At the ML-r2SCAN meta-GGA level, monoclinic In6Zr5Mg (#12) shows an energy of formation of -0.37 eV per atom.